Calculated results with some random noise added

[approximate HSE06] Hf0.5Zr0.5O2 in hafnia's polar orthorhombic form, with Hf and Zr in alternate (001) planes, complex of Si on the Hf site and an O atom at an interstitial site: binding energy (attraction positive) for Si_Hf(0) + O_i(0) → Si_Hf–O_i(0) = 1.5 eV
[approximate HSE06] monoclinic HfO2, nearest-neighbor pair of Sc substituting for Hf and S substituting for O (remark: a level of S_O–Sc_Hf may be missing): binding energy of the pair in charge state +1 = 0.64 eV
[approximate HSE06] crystalline InGaZnO4, with Ga and Zn ordered in rows, W_In-H_i complex (remark: W_In–H_i(+4) may not be converged): location of ε(+4/+3) above the valence band edge = 1.49 eV
[approximate HSE06] beta-Ga2O3 (C2/m), nearest-neighbor pair of a Zn atom occupying a Ga site and Ge on the Ga site: charge-neutral pair binding energy = 3.54 eV
[approximate HSE06] 4H-SiC, O on C's site next to a vacancy of Si (remark: v_Si can rearrange into a lower defect): binding energy (positive if they attract) (O_C(0) + v_Si(-2) → O_C–v_Si(-2)) = 5.23 eV
[approximate HSE06] α-Al2O3 (R-3c), substitutional La on the Al sublattice paired with Ti substituting for Al: thermodynamic +2/+1 level above the valence band = 0.4 eV
[approximate HSE06] orthorhombic Si2N2O, nearest-neighbour pair of the Al_Si substitutional defect and the O_N substitutional defect: binding energy associated with Al_Si(-1) + O_N(+1) → Al_Si–O_N(0) = 1.23 eV
[approximate HSE06] monoclinic ZrO2, nearest-neighbour configuration of Ca on the Zr sublattice and N occupying one O site (remark: Ca_Zr–N_O(-1) has rearranged away from the named sites; the host may rearrange around Ca_Zr–N_O(-1)): complex binding energy for total charge -1 = 0.52 eV